Estimates, from a fitted model

For each compound: ML-estimated highest phonon frequency [cm⁻¹]; ML-estimated bulk modulus K [GPa]; ML-estimated tensile modulus [GPa]
Mg4O3: 570 130 209